ML estimates for known or invented materials (not calculations):

With ML-r2SCAN with HSE06 band edges, we obtain for a substitutional carbon impurity at the oxygen site (C_O) in Pr₂(HPO₃)₃·H₂O (space group P2₁/c) (remark: further charges may be stable; 4f levels left out) a transition level above valence band (0/-1) of 3.73 eV.
Calculations on a substitutional scandium impurity at the thorium site (Sc_Th) in rubidium thorium molybdenum oxide Rb₄ThMo₄O₁₆ (space group C2/c) with ML-r2SCAN with HSE06 band edges (remark: further charges may be stable) yield a transition level above valence band (0/-1) of 1.48 eV.
With ML-hybrid DFT (HSE06), we obtain for a substitutional vanadium impurity at the zirconium site in calcium platinum zirconium oxide Ca₂PtZrO₆ (space group P4̄n2) (remark: further charges may be stable) a transition level above valence band (0/-1) of 1.84 eV.
Calculations on a substitutional chromium impurity at the erbium site (Cr_Er) in sodium erbium cadmium telluride NaErCdTe₃ (space group Cmcm) with ML-DD-RSH-CAM (remark: further charges may be stable; 4f levels left out) yield a transition level above valence band (0/-1) of 0.61 eV.
With ML-hybrid DFT (HSE06), we obtain for a nitrogen-on-gallium antisite defect (N_Ga) in scandium gallium nitride ScGa₂N₃ (space group Cmc2₁) (remark: further charges may be stable) a transition level above valence band (0/-1) of 2.44 eV.
Calculations on a substitutional lithium impurity at the zinc site (Li_Zn) in ordered Mg₀.₂₅Hg₀.₂₅Zn₀.₅S (space group I4̄2m) with ML-r2SCAN with HSE06 band edges (remark: further charges may be stable) yield a transition level above valence band (0/-1) of 0.35 eV.
With ML-DD-RSH-CAM, we obtain for a niobium-on-aluminum antisite defect (Nb_Al) in aluminum niobium oxide AlNbO₄ (space group P2/c) (remark: further charges may be stable) a transition level above valence band (0/-1) of 5.09 eV.
With ML-r2SCAN+rVV10 with HSE06 band edges, we obtain for a substitutional fluorine impurity at the sulfur site (F_S) in barium sulfide BaS₂ (space group C2/c) (remark: further charges may be stable) a transition level above valence band (0/-1) of 1.04 eV.
Calculations on a substitutional nitrogen impurity at the selenium site (N_Se) in sulvanite-type VCu₃Se₄ with ML-hybrid DFT (HSE06) (remark: further charges may be stable) yield a transition level above valence band (0/-1) of 0.34 eV.
Calculations on a substitutional tin impurity at the arsenic site (Sn_As) in Fe₇CdSiTe₇As₉ (space group Pbca) with ML-hybrid DFT (HSE06) (remark: further charges may be stable) yield a transition level above valence band (0/-1) of 0.37 eV.
With ML-r2SCAN+rVV10 with HSE06 band edges, we obtain for a substitutional nitrogen impurity at the selenium site (N_Se) in bismuth magnesium selenide Bi₂MgSe₄ (space group R3̄m) (remark: further charges may be stable) a transition level above valence band (0/-1) of 0.00 eV.
With ML-r2SCAN with HSE06 band edges, we obtain for a substitutional silicon impurity at the nitrogen site (Si_N) in calcium hafnium nitride CaHfN₂ (space group R3̄m) (remark: further charges may be stable) a transition level above valence band (0/-1) of 1.13 eV.
Calculations on a substitutional tin impurity at the antimony site (Sn_Sb) in BaSbO₂Cl (space group Cmcm) with ML-DD-RSH-CAM (remark: further charges may be stable) yield a transition level above valence band (0/-1) of 2.13 eV.
Calculations on a substitutional carbon impurity at the nitrogen site (C_N) in Ni₂NF (space group Fd3̄m) with ML-r2SCAN with HSE06 band edges (remark: further charges may be stable) yield a transition level above valence band (0/-1) of 1.26 eV.
With ML-DD-RSH-CAM, we obtain for a gold-on-potassium antisite defect (Au_K) in ordered Cs₀.₅K₀.₅AuSe (space group Amm2) (remark: further charges may be stable) a transition level above valence band (0/-1) of 2.67 eV.
Calculations on interstitial O in Li2NiO2 (space group Immm) with ML-r2SCAN with HSE06 band edges (remark: further charges may be stable) yield a transition level above valence band (0/-1) of 1.97 eV.
Calculations on N on Ce's site in CsCeAuTe3 (space group Cmcm) with ML-r2SCAN with HSE06 band edges (remark: further charges may be stable) yield a transition level above valence band (0/-1) of 0.34 eV.
Calculations on a substitutional phosphorus impurity at the selenium site (P_Se) in C₂₁H₁₄O₂Se (space group Pmmn) with ML-DD-RSH-CAM (remark: further charges may be stable) yield a transition level above valence band (0/-1) of 2.80 eV.
With ML-hybrid DFT (HSE06), we obtain for a substitutional manganese impurity at the scandium site (Mn_Sc) in scandium vanadium oxide ScVO₄ (space group I4₁/a) (remark: further charges may be stable) a transition level above valence band (0/-1) of 1.84 eV.
Calculations on a substitutional magnesium impurity at the rubidium site (Mg_Rb) in ordered Cs₀.₅Rb₀.₅SnP (space group Pmc2₁) with ML-r2SCAN with HSE06 band edges (remark: further charges may be stable) yield a transition level above valence band (0/-1) of 1.15 eV.
Calculations on a substitutional aluminum impurity at the tin site (Al_Sn) in titanium tin oxide TiSn₃O₈ (space group Immm) with ML-hybrid DFT (HSE06) (remark: further charges may be stable) yield a transition level above valence band (0/-1) of 0.55 eV.
Calculations on a substitutional carbon impurity at the phosphorus site (C_P) in B₇GaP₈ (space group F4̄3m) with ML-hybrid DFT (HSE06) (remark: further charges may be stable) yield a transition level above valence band (0/-1) of 0.07 eV.
With ML-hybrid DFT (HSE06), we obtain for Si on N's site in Y2AlN3 (space group C2/c) (remark: further charges may be stable) a transition level above valence band (0/-1) of 1.72 eV.
With ML-hybrid DFT (HSE06), we obtain for a substitutional carbon impurity at the oxygen site (C_O) in Mo₂CdBa₃CsPO₁₃ (space group P4̄) (remark: further charges may be stable) a transition level above valence band (0/-1) of 3.46 eV.
With ML-r2SCAN+rVV10 with HSE06 band edges, we obtain for interstitial selenium (Seᵢ) in ordered Mg₀.₅Zn₀.₅Se (space group I4̄2d) (remark: further charges may be stable) a transition level above valence band (0/-1) of 2.56 eV.
Calculations on a substitutional antimony impurity at the tin site (Sb_Sn) in SnCdCu₂Se₃S (space group Cm) with ML-r2SCAN with HSE06 band edges (remark: further charges may be stable) yield a transition level above valence band (0/-1) of 0.86 eV.
Calculations on a substitutional manganese impurity at the hafnium site (Mn_Hf) in HfOS (space group P2₁3) with ML-hybrid DFT (HSE06) (remark: further charges may be stable) yield a transition level above valence band (0/-1) of 0.58 eV.
With ML-r2SCAN+rVV10 with HSE06 band edges, we obtain for Sn on Sb's site in Sb2TeSe2 (space group R3m) (remark: further charges may be stable) a transition level above valence band (0/-1) of 0.00 eV.
With ML-hybrid DFT (HSE06), we obtain for N on Se's site in AgGa2AsSe2 (space group I-4m2) (remark: further charges may be stable) a transition level above valence band (0/-1) of 0.29 eV.
With ML-r2SCAN with HSE06 band edges, we obtain for interstitial oxygen (Oᵢ) in magnesium titanium oxide Mg₂Ti₃O₈ (space group P6₃mc) (remark: further charges may be stable) a transition level above valence band (0/-1) of 2.82 eV.
With ML-hybrid DFT (HSE06), we obtain for a substitutional potassium impurity at the barium site (K_Ba) in MgSr₂BaSi₂O₈ (space group P3̄m1) (remark: further charges may be stable) a transition level above valence band (0/-1) of 0.61 eV.
With ML-r2SCAN+rVV10 with HSE06 band edges, we obtain for a substitutional tin impurity at the arsenic site (Sn_As) in cadmium arsenide CdAs₂ (space group I4₁22) (remark: further charges may be stable) a transition level above valence band (0/-1) of 0.24 eV.